Machine-learning estimates, not calculations

At the estimated r2SCAN+rVV10 level, PtSb(101̄1) (P6₃/mmc) on Nb(110) (Im3̄m) shows a work of separation of 3.3 J m⁻².

At the estimated r2SCAN+rVV10 level, Ti(0001) on Ca-ended CaTiO3(010) (orthorhombic perovskite structure) (remark: this method failed a lab check: a work of adhesion's change between two substrates) shows a work of separation of 1.9 J m⁻².

According to estimated r2SCAN+rVV10, PdF₄(100) (Fdd2) on RuAl₂(001) (Fddd) has a work of separation of 5.4 J m⁻².

At the estimated r2SCAN+rVV10 level, LaSe(100) (Fm3̄m) on NbN(100) (Fm3̄m) shows a work of separation of 1.2 J m⁻².

According to estimated r2SCAN+rVV10, RbN₃(001) (I4/mcm) on SrHBr(001) (P4/nmm) has a work of separation of 0.4 J m⁻².

According to estimated r2SCAN+rVV10, TiW(100) (Fd3̄m) [bcc (100)] on TiTc(110) (Pm3̄m) has a work of separation of 4.6 J m⁻².

At the estimated r2SCAN+rVV10 level, HfTe₂(0001) (P3̄m1) on PdCu₃(111) (Pm3̄m) shows a work of separation of 1.1 J m⁻².

According to estimated r2SCAN+rVV10, In₄Sn₃O₁₂(001) (P1̄) on Sc₂S₃(001) (Fddd) has a work of separation of 1.4 J m⁻².

At the estimated r2SCAN+rVV10 level, I41/amd YSi2(001) on Im-3m Cs(100) shows a work of separation of 1.1 J m⁻².

According to estimated r2SCAN+rVV10, LaPb₃(110) (Pm3̄m) on Nb₅Si₃(110) (I4/mcm) has a work of separation of 2.5 J m⁻².

According to estimated r2SCAN+rVV10, YPt₂(111) (Fd3̄m) on NdTe(100) (Fm3̄m) has a work of separation of 2.1 J m⁻².

According to estimated r2SCAN+rVV10, Ta₂Ni(110) (I4/mcm) on FeCo(110) (Pm3̄m) has a work of separation of 5.1 J m⁻².

At the estimated r2SCAN+rVV10 level, V(110) on YAlO3(001) (orthorhombic perovskite structure) (remark: this method failed a lab check: a work of adhesion's change between two substrates) shows a work of separation of 2.5 J m⁻².

According to estimated r2SCAN+rVV10, PtSe₂(0001) (P3̄m1) on V₆C₅(0001) (P3₁12) has a work of separation of 1.3 J m⁻².

At the estimated r2SCAN+rVV10 level, ZnS(100) (F4̄3m) on RbI(100) (Fm3̄m) shows a work of separation of 0.6 J m⁻².

According to estimated r2SCAN+rVV10, NiSi₂(111) (Fm3̄m) on WSe₂(0001) (P6₃/mmc) (remark: this method failed a lab check: work of separation) has a work of separation of 0.4 J m⁻².